Estimates, from a fitted model

ML-estimated formation enthalpy per atom [eV/at.]:
NiCuGd2O5: -2.56
Hg3N2: 0.44
MoK2Br6: -1.32
Fe0.37Cr1.63O3: -2.24
Be0.23Ca0.77O: -3.22
Ba3N2: -0.67
DyNa4BCl10: -2.04
InZnCl5: -1.37